Estimates, from a fitted model

# ML-estimated highest zone-center phonon frequency [THz]; ML-estimated room-temperature thermal conductivity [W/(m K)]; ML-estimated volume per atom [Å³]
Rb2PtN2 | 32, 2.38, 23.3
BaMnFeAgGe2 | 8.1, 1.38, 20.4
In0.2Te0.95Pb0.4Sn0.4S0.05 | 2.0, 0.89, 32.1
MnCrO3 | 20, 5.8, 9.69
Ba4Mn3Mo2O13 | 23, 2.38, 13.68
NiSe0.3S1.7 | 14, 4.00, 15.86
LiGdS2 (space group No. 166) | 9.6, 2.15, 20.9
NbNiSb (space group No. 216) | 7.2, 8.6, 17.83
Ga2MoO6 (space group No. 2) | 28, 4.86, 11.28
NiS1.02Se0.98 | 12, 4.28, 16.62
Mg2NCl0.95Br0.05 | 16, 5.5, 14.45
F5RbSe | 18, 0.71, 17.52
TaSeBr3 (space group No. 13) | 8.9, 0.90, 28.8
N0.2Sb0.8 | 13, 2.24, 25.4
BaTm2In2NiO8 | 22, 2.13, 13.08
K6Nd4Cr2Ge6O27 | 28, 1.57, 15.54
VBi24Br41 | 5.8, 0.472, 33.2
ZrS5 (space group No. 63) | 16, 4.95, 22.2
SnNb4Se8 | 9.5, 1.38, 22.3
KSr(SeO4)F (space group C2/c) | 27, 1.27, 15.75
Y10Ru8O3 | 12, 18.4, 18.93
Sr2ScO3FeAs (space group No. 129) | 17, 2.43, 16.01
KNd3BeO6 | 23, 1.64, 14.12
Co3Sn2S1.69Se0.31 | 12, 2.05, 15.68
CrPdN2 | 22, 26.0, 10.28
Ca11Os4O24 | 23, 2.90, 12.59
BaGa2Al4 | 10, 19.0, 22.1
Mg2As1.46P0.54O7 | 34, 3.64, 11.53
RbNb3O8 | 30, 1.88, 15.23
YSbO4 | 23, 5.6, 12.62
Rb2MoI6 (space group No. 225) | 6.4, 0.60, 39.9
Li8Gd7Cu10 | 8.9, 18.8, 19.42